Values estimated by a neural network for materials that may not exist (not first-principles results)

Ta2Ba2O7 [Cmcm], neutral O vacancy, O-rich chemical potentials by ML-DFT-r2SCAN -> ΔE_f 6.2 eV
Cd2Zr3N [P-3m1], neutral N vacancy, N-rich chemical potentials by ML-DFT-r2SCAN -> ΔE_f 4.4 eV
strontium hexaborate [P21/c], neutral O vacancy, O-rich chemical potentials by ML-DFT-r2SCAN -> ΔE_f 5.9 eV
HgZnHo6Ca3Te11 [P-4m2], neutral Te vacancy, Te-rich chemical potentials by ML-r2SCAN+rVV10 -> ΔE_f 3.4 eV
CoYB4 [Pbam], neutral Y vacancy, Y-rich chemical potentials by ML-DFT-r2SCAN -> ΔE_f 5.0 eV
Ac3LaSe4 [P6/mmm], neutral Se vacancy, Se-rich by ML-r2SCAN+rVV10 -> ΔE_f 5.0 eV
Ag9Cu6Sr5O5 [P3m1], neutral Sr vacancy, Sr-rich chemical potentials by ML-DFT-r2SCAN -> ΔE_f 4.3 eV
Li3VO4 [I-42m], neutral O vacancy, O-rich by ML-r2SCAN+U -> ΔE_f 5.7 eV
Ir2RbB2 [I4/mmm], neutral Ir vacancy, Ir-rich chemical potentials by ML-DFT-r2SCAN -> ΔE_f 3.0 eV
Ag4LaSr3 [P4/mmm], neutral La vacancy, La-rich chemical potentials by ML-DFT-r2SCAN -> ΔE_f 1.8 eV
Zn3Ta2O8 [P1], neutral Zn vacancy, Zn-rich by ML-DFT-r2SCAN -> ΔE_f 6.0 eV
Bi2Lu2BaO7 [Cmcm], neutral O vacancy, O-rich chemical potentials by ML-DFT-r2SCAN -> ΔE_f 3.7 eV
Ga4Bi2Se9 [Pbam], neutral Bi vacancy, Bi-rich chemical potentials by ML-DFT-r2SCAN -> ΔE_f 2.9 eV
MnNb3 [Fm-3m], neutral Mn vacancy, Mn-rich chemical potentials by ML-DFT-r2SCAN -> ΔE_f 2.2 eV
Ga4AuPtSr2 [Amm2], neutral Pt vacancy, Pt-rich chemical potentials by ML-r2SCAN+rVV10 -> ΔE_f 2.6 eV
Pd14MnCr [P4/mmm], neutral Pd vacancy, Pd-rich chemical potentials by ML-DFT-r2SCAN -> ΔE_f 1.1 eV
Mo4GaAl3 [Pmmm], neutral Al vacancy, Al-rich by ML-DFT-r2SCAN -> ΔE_f 2.4 eV
Sn2Ti4Sr [I4/mcm], neutral Sr vacancy, Sr-rich chemical potentials by ML-DFT-r2SCAN -> ΔE_f 2.5 eV
Mn2ZrY4TeS12 [P21/c], neutral S vacancy, S-rich chemical potentials by ML-DFT-r2SCAN -> ΔE_f 0.7 eV
NaCuVO4 [Imma], neutral O vacancy, O-rich by ML-DFT-r2SCAN -> ΔE_f 3.4 eV
Be2Mg2Ba2B3As4N3 [P321], neutral N vacancy, N-rich chemical potentials by ML-DFT-r2SCAN -> ΔE_f 7.4 eV
PtPdCu2Ce4 [C2/c], neutral Cu vacancy, Cu-rich chemical potentials by ML-DFT-r2SCAN -> ΔE_f 0.8 eV
Ni5MgAs2 [Immm], neutral Mg vacancy, Mg-rich chemical potentials by ML-DFT-r2SCAN -> ΔE_f 1.8 eV
NaSr5GeSe5 [Cm], neutral Se vacancy, Se-rich by ML-DFT-r2SCAN -> ΔE_f 4.8 eV
BiGaSc2O6 [P-1], neutral Sc vacancy, Sc-rich chemical potentials by ML-DFT-r2SCAN -> ΔE_f 11.4 eV
Sn14Zn17AlZr2Sr7 [Imm2], neutral Zn vacancy, Zn-rich chemical potentials by ML-DFT-r2SCAN -> ΔE_f 0.0 eV
CdLa2PbSe5 [I4/mcm], neutral Se vacancy, Se-rich chemical potentials by ML-r2SCAN+rVV10 -> ΔE_f 2.3 eV
AgNa2RbO2 [Pnnm], neutral O vacancy, O-rich chemical potentials by ML-DFT-r2SCAN -> ΔE_f 3.5 eV
InRh3Sc [Pm-3m], neutral Sc vacancy, Sc-rich chemical potentials by ML-DFT-r2SCAN -> ΔE_f 5.3 eV
Pt2PdBe2Ca [P-1], neutral Pt vacancy, Pt-rich chemical potentials by ML-DFT-PBEsol -> ΔE_f 2.6 eV
AuBa4N [Cmcm], neutral N vacancy, N-rich chemical potentials by ML-DFT-r2SCAN -> ΔE_f 1.6 eV
Ti4UC5 [R-3m], neutral C vacancy, C-rich by ML-DFT-r2SCAN -> ΔE_f 0.5 eV